Approximate values from a learned model (not first-principles results)

Crystal, Symmetry, Case, Method, Remark, Result
MgBeSe2, No. 115, "selenium-site vacancy (VSe), under the most favorable growth conditions for the defect", ML-r²SCAN with HSE06 band edges, further charges may be stable, formation energy (EF = Eg/2) 2.11 eV
SrAu2SnS4, No. 23, "strontium-site vacancy (VSr), under the most favorable growth conditions for the defect", ML-r²SCAN+rVV10 with HSE06 band edges, further charges may be stable, formation energy (EF = Eg/2) 0.17 eV
Y2Si2O7, No. 12, "silicon-site aluminum (AlSi), under the most favorable growth conditions for the defect", ML-r²SCAN with HSE06 band edges, further charges may be stable, formation energy (EF = Eg/2) 0.20 eV
Th2BrN2Cl, P4/nmm, "interstitial Cl, in the growth that favours it most", ML-r²SCAN+rVV10 with HSE06 band edges, further charges may be stable, formation energy (EF = Eg/2) 3.17 eV
BaMg3TiN4, No. 8, "magnesium-site nickel (NiMg), under the most favorable growth conditions for the defect", ML-r²SCAN with HSE06 band edges, further charges may be stable, formation energy (EF = Eg/2) 1.87 eV
Cd7ZnTe8, No. 216, tellurium-site carbon (CTe), "an ML model of the study of a defect (r²SCAN+rVV10, against HSE06's band edges, with one trapped carrier's self-interaction removed)", further charges may be stable, "formation energy of the defect with the Fermi level at mid-gap, under growth conditions that favour it 4.31 eV"
MgZn7O8, No. 8, "magnesium-site silver (AgMg), under the most favorable growth conditions for the defect", ML-r²SCAN with HSE06 band edges, further charges may be stable, formation energy (EF = Eg/2) 1.98 eV
Zn8Bi3Sb13, No. 1, antimony-site tellurium (TeSb), "an ML model of the study of a defect (r²SCAN+rVV10, against HSE06's band edges)", further charges may be stable, "formation energy of the defect with the Fermi level at mid-gap, under growth conditions that favour it 0.62 eV"
Hf2TeSe6, No. 12, "antisite tellurium on the hafnium sublattice (TeHf), under the most favorable growth conditions for the defect", ML-r²SCAN+rVV10 with HSE06 band edges, further charges may be stable, formation energy (EF = Eg/2) 0.16 eV
Sc2TeSe2, No. 71, "selenium-site nitrogen (NSe), under the most favorable growth conditions for the defect", ML-r²SCAN+rVV10 with HSE06 band edges, further charges may be stable, formation energy (EF = Eg/2) 0.99 eV
Ga3CuTeAs2Se, No. 88, "antisite arsenic on the selenium sublattice (AsSe), under the most favorable growth conditions for the defect", ML-r²SCAN+rVV10 with HSE06 band edges, further charges may be stable, formation energy (EF = Eg/2) 0.12 eV
Ag2InAlSe4, I-4, "Ba on Se's site, in the growth that favours it most", ML-r²SCAN+rVV10 with HSE06 band edges, further charges may be stable, formation energy (EF = Eg/2) 3.18 eV
Mg2ZnTe3, No. 9, "zinc-site lithium (LiZn), under the most favorable growth conditions for the defect", ML-r²SCAN with HSE06 band edges, further charges may be stable, formation energy (EF = Eg/2) 0.00 eV
Ag2GaAlS4, I-4, "Sr on Ag's site, in the growth that favours it most", ML-r²SCAN with HSE06 band edges, further charges may be stable, formation energy (EF = Eg/2) 1.32 eV
CdAlSbS, R3m, "F on S's site, in the growth that favours it most", ML-r²SCAN+rVV10 with HSE06 band edges, further charges may be stable, formation energy (EF = Eg/2) 1.54 eV
SrSc2Si3O10, No. 11, "silicon-site magnesium (MgSi), under the most favorable growth conditions for the defect", ML-r²SCAN with HSE06 band edges, further charges may be stable, formation energy (EF = Eg/2) 1.13 eV